| formula | space group | case | method | remark | result |
|---|---|---|---|---|---|
| orthorhombic HfZrAu6 | Pmm2 | - | ML-r²SCAN | - | average imaginary part of the interband relative permittivity (800–2500 nm) 29.6 |
| hexagonal tripotassium arsenide (K3As) | P63/mmc | - | ML-r²SCAN+rVV10 | - | slope of Eg versus pressure 94 meV/GPa |
| Eu4Se3Br | I4/mmm | neutral Br vacancy | ML-r²SCAN+rVV10 | - | net magnetic moment of the vacancy supercell relative to the pristine supercell -0.317 μ_B |
| monoclinic CuPtF6 | C2 | 300 K | ML-r²SCAN+U | - | percentage of κ_lat carried by phonon coherences 9.6 |
| monoclinic LaNd4Bi3S8O4 | P2 | - | ML-r²SCAN shifted to the HSE06 gap with spin–orbit coupling | - | direct absorption coefficient at 589 nm 7.4 per μm |
| orthorhombic CaCu2O2 | Pnma | neutral V_O, under oxygen-rich conditions | ML-r²SCAN | - | ΔM_tot 0.00 μ_B |
| amorphous Ge47Sb11S16Te26 | - | - | ML-r²SCAN+rVV10 | a learned potential made the glass | mean coordination number 3.1 |
| monoclinic Cs2InBi | P21/m | - | ML-r²SCAN shifted to the HSE06 gap with spin–orbit coupling | - | birefringence in the long-wavelength limit 1.07 |
| RaZrF6 | Fdd2 | - | ML-r²SCAN | - | hole Fröhlich coupling constant 20.1 |
| monoclinic GaNiPd3 | P21/m | - | ML-r²SCAN | - | worst-axis ρ0λ 17.7 ×10⁻¹⁶ Ω m² |
| lithium(110) coating on TiAl-terminated antiperovskite-structured Ti3AlN(111) | - | - | ML-r²SCAN+rVV10 | - | interfacial distance 2.27 angstrom |
| (103) orthorhombic Sr3P2H2O5 surface | Immm | - | ML-r²SCAN | - | estimated forbidden gap width at the crystal surface 2.22 eV |
| monoclinic La3AgGa3 | C2/m | - | ML-r²SCAN | - | cohesive energy per atom with spin-orbit coupling (SOC) 3.84 eV/atom |
| TiNb5C4 | C2/m | - | ML-r²SCAN | - | zero-point energy correction 66.9 meV per atom |
| monoclinic SbZr2P2 | C2/m | - | ML-r²SCAN+rVV10 | - | absorption cross section per particle volume (C_abs/V) for a small sphere immersed in water, 700 to 1350 nm 6.16 μm²/μm³ |
| cubic RuPdBi | F-43m | - | ML-r²SCAN | - | imaginary dielectric function ε2 (interband only) at 3 eV 12.2 |